Output of a DFT surrogate for known or invented materials.

nickel(100)/1L antimonene | ML-r2SCAN+rVV10 | rigid work of separation: 2.0 J m-2
graphite/1L tin monosulfide | ML-r2SCAN+rVV10 | rigid work of separation: 0.3 J m-2
tantalum carbide (100)/1L bismuth oxybromide | ML-r2SCAN+rVV10 | rigid work of separation: 0.5 J m-2
monolayer WSSe (S side down) on Mo(111) | ML-r2SCAN+rVV10 | rigid work of separation: 1.8 J m-2